Estimates, from a fitted model

Columns: ML-estimated transverse sound velocity [km/s]; ML-estimated highest phonon frequency [wavenumbers]; ML-estimated volume per atom [Å³]; ML-estimated enthalpy of formation ΔH_f [eV per atom]
TiZnGe<sub>2</sub>O<sub>2</sub>: 3.12 539 14.8 -1.47
Fe<sub>0.94</sub>F<sub>0.06</sub>: 3.04 353 12.0 -0.10
Zr<sub>0.64</sub>Ti<sub>0.36</sub>: 2.42 194 21 -0.04
F2: 1.38 1108 15.2 -0.22
Ba<sub>3</sub>Na<sub>3</sub>GaP<sub>4</sub>: 2.41 311 28 -0.91
InAg3Ga2Se6: 1.64 255 25 -0.49
cubic TiCoAs (F-43m): 3.62 302 14.2 -0.82
Mg<sub>1.7</sub>Mn<sub>0.3</sub>Si<sub>0.44</sub>Sn<sub>0.55</sub>Bi<sub>0.01</sub>: 3.01 325 21 -0.23
RbCuF3: 2.33 485 14.4 -2.39
CaNaSb: 2.52 214 29 -0.91
YCl2.7Br0.3 (R-3): 1.87 300 30 -2.57
Cr<sub>2</sub>AlIr: 3.33 326 13.1 -0.41
BaFe1.9Co0.1As2: 2.49 271 20 -0.62
ordered In<sub>0.75</sub>Ga<sub>1.25</sub>O<sub>3</sub>: 3.47 725 11.3 -2.13
Sn<sub>0.9824</sub>Te<sub>0.9</sub>S<sub>0.1</sub>: 1.91 87.2 31 -0.32
orthorhombic Na<sub>3</sub>CuPHO<sub>5</sub>Br (Pnma): 2.51 2151 13.5 -1.91
K3Ca3GaSb4: 2.01 236 33 -0.79
TiS0.75B1.22: 5.5 712 11.1 -1.21
KTi3Br13: 1.27 334 33 -1.42
Cu<sub>2.93</sub>Ag<sub>0.07</sub>SbSe<sub>4</sub>: 1.98 219 23 -0.22
NbSiPt<sub>3</sub>: 2.33 373 15.1 -0.75
Cu<sub>0.5</sub>InAg<sub>0.5</sub>Te<sub>2</sub>: 1.68 177 31 -0.31
V<sub>0.92</sub>Y<sub>0.08</sub>: 2.59 320 15.1 -0.02
Nb<sub>2.11</sub>Cr<sub>0.89</sub>: 2.41 306 16.3 0.02
Nb<sub>2.89</sub>Ge<sub>1.11</sub>: 3.05 225 17.1 -0.32
Co<sub>0.94</sub>Pt<sub>0.06</sub>: 2.93 286 11.4 -0.02
orthorhombic Zn<sub>2</sub>H<sub>2</sub>CO<sub>5</sub> (Imm2): 2.60 3258 10.2 -1.52
Mg<sub>1.9</sub>Cd<sub>0.1</sub>Si<sub>0.49</sub>Sn<sub>0.5</sub>Bi<sub>0.01</sub>: 3.42 285 24 -0.24
cubic YSIr (F-43m): 2.30 277 18.9 -1.29
La3Ga5O12: 3.14 769 13.3 -2.85
Sr<sub>0.42</sub>Si<sub>6.4</sub>Ni<sub>4</sub>Sb<sub>5.6</sub>: 2.90 380 19.0 -0.24
Te<sub>8</sub>Sb<sub>5</sub>: 1.72 164 32 -0.12